formula	space group	theory	result
Ag3RhBa4	Pm	ML-r2SCAN	Fermi-level DOS including spin-orbit effects 0.600 per eV per atom
Rb6TiP4	P63mc	ML-HSE06	predicted lowest direct bandgap including spin-orbit interaction 1.38 eV
Nb4PS5	C2/m	ML-r2SCAN	Poisson's ratio 0.237
CoCa6N5	Pm-3n	ML-r2SCAN	predicted minimum direct band gap 0.87 eV